P-62m Pd2Si(10-10) on R3m MoS2(0001) | ML-r²SCAN+rVV10 (remark: this method failed a lab check) | work of separation: 0.88 J/m²